Task: estimate the ML-r2SCAN+rVV10 result for NaTa(BO3)2 (R-3).
Answer: hole DOS effective mass 7 m₀

Task: estimate the ML-r2SCAN+rVV10 shifted to the HSE06 gap result for InNaThBr$_{6}$ (I$\bar{4}$, No. 82).
Answer: refractive index at 589 nm (E ⊥ c) 2.1

Task: estimate the ML-DFT (r2SCAN) result for RhGaO3 (R-3c) (at 300 K).
Answer: median heat-carrier MFP 97 nm

Q: What does ML-DFT (r2SCAN) give for KScHAsP$_{2}$O$_{9}$ (P$\bar{1}$, No. 2)?
A: The bulk modulus is 35 GPa.

Task: estimate the ML-r2SCAN+rVV10 result for CuZn(110) in contact with rock salt-structured NaCl(110) (remark: this method failed a lab check).
Answer: W$_{adh}$ (upper limit 2 × metal surface energy) 0.41 J/m^2

Q: What does ML-DFT (r2SCAN) give for Mg$_{5}$Sc$_{5}$Cu$_{8}$Bi$_{2}$ (P4/mmm, No. 123)?
A: The resistivity–mean free path product along the worst axis is 28 ×10⁻¹⁶ Ω m².

Task: estimate the ML-DFT (r2SCAN) result for MgVO$_{3}$ (P$\bar{1}$, No. 2).
Answer: r²SCAN energy gap without spin-orbit interaction 1.1 eV

Task: estimate the ML-r2SCAN+rVV10 result for Ni2Sb8RhW (Cmcm).
Answer: elastic modulus c$_{12}$ 64 GPa